Provenance: each value below was estimated by a machine-learned model emulating the named method, and none was calculated or measured. Some random noise has been added.

Estimated r2SCAN predicts the interfacial work of separation (both surfaces relaxed, impurity retained by the one that binds it more strongly) for an interface holding 8.8e14 atoms/cm² of H between Ru(0001) and Ga-ended Ti2GaC(0001) (211 MAX structure) (remark: not checked against measurements) to be 2.5 J/m².
Estimated separation energy per unit area (after relaxation, impurity kept on the side that minimizes the energy) for Al(001) deposited over B at a dose of 5.3e14 cm^-2 on Ti-ended TiB2(0001) (aluminium diboride structure) (remark: this method has passed no lab check, and failed one on pairs that react) (estimated r2SCAN+rVV10): 3.8 J/m².
This section concerns the CuAu(101)/rock salt-type TaN(110) junction incorporating F at a coverage of 1/3 ML (remark: this method has passed no lab check, and failed one on pairs that react), whose film-substrate work of separation (including relaxation, with the impurity remaining on the surface where it is more stable) in estimated r2SCAN+rVV10 is about 0.3 J/m².
For an interface holding 10.4 atoms/nm² of H between Cr(110) and NbN(110) (rock salt structure) (remark: this method has passed no lab check, and failed one on pairs that react), the estimated r2SCAN+rVV10 work of separation is about 2.5 J/m².
For the Os(0001)/B-ended aluminium diboride-type TiB2(0001) boundary decorated with 0.89 ML of C (remark: this method has passed no lab check, and failed one on pairs that react), the relaxed work of separation (impurity left on the energetically preferred surface) at the estimated r2SCAN+rVV10 level of theory is about 3.53 J/m2.
Within estimated r2SCAN+rVV10, the work of separation for Au(001) bonded to Al-ended Nb2AlC(0001) (211 MAX structure) with B at 13.0 atoms per nm² in between (remark: this method has passed no lab check, and failed one on pairs that react) comes to about 2.5 J/m2.
Entry for an interface holding N at 0.55 monolayer coverage between Cu(111) and ZrN(110) (rock salt structure) (remark: not checked against measurements): estimated r2SCAN relaxed separation work (lower of the values for leaving the impurity on the film or on the substrate) = 2.73 J/m².
For the work of separation after relaxation of Fe(110) on rock salt-type TiN(001) with N at 5.6 atoms per nm² trapped beneath the film (remark: not checked against measurements), estimated r2SCAN yields 1.67 J/m2.
Evaluating the relaxed work of separation for NiAl(110) on Ta-ended Ta2B(001) (CuAl2 structure) with 3.7e14 Zr atoms per square centimetre where the two meet (remark: this method has passed no lab check, and failed one on pairs that react) with estimated r2SCAN+rVV10 gives 2.6 J/m².
The interfacial work of separation for rutile-type RuO2(110) covered first with 14.0 N atoms per square nanometre and then with Ir(111) (remark: not checked against measurements), according to estimated r2SCAN, is about 0.2 J/m2.
When Mo(110) on V-ended V3Si(001) (A15 structure) with N at an areal density of 6.9 nm^-2 where the two meet (remark: not checked against measurements) is treated with estimated r2SCAN, the relaxed work of adhesion is about 3.54 J/m2.
